Estimates, from a fitted model

Each compound, then its ML-estimated rigidity [gigapascals]
BaGd$_{2}$Al$_{2}$Se$_{7}$ is 23.3
TlCdInSe$_{3}$ is 13.1
La$_{2}$Al is 20.3
Y$_{6}$MnO$_{10}$ is 68
Mg2Si0.3675Ge0.1225Sn0.5Bi0.01 is 39.0
magnesium germanium diarsenide (MgGeAs$_{2}$) is 27.4
Al2Cu3Si3O12 is 88
ErPt is 41.3
Dy$_{0.5}$La$_{1.5}$Ni$_{1.94}$Cl is 21.5
Ce$_{2}$AlB$_{2}$ [Cmmm, No. 65] is 58
Cu0.5734Pb0.0366Al2.26O4 is 98
Ba$_{3}$TcO$_{5}$ is 39.4
TiCu$_{2}$ is 54
La$_{2}$MgSn$_{2}$ is 33.5
Gd$_{2}$Ni$_{9}$ is 68
ordered Ta$_{0.5}$Nb$_{0.5}$RhO$_{4}$ [P4$_{2}$/mnm, No. 136] is 91